Surrogate-model predictions

crystal	space group	case	theory	result
θ-Al2O3	-	lithium–aluminum complex (Li(Al)–Al(i))	ML-estimated HSE06	Eb (positive if bound) for Li(Al)[2-] + Al(i)[2+] ⇌ (Li(Al)-Al(i))[0] 3.35 eV
wurtzite GaN	P63mc	interstitial Be next to interstitial N	ML-predicted HSE06	Eb (positive if bound) for Be(i)[2+] + N(i)[0] ⇌ (Be(i)-N(i))[2+] 1.01 eV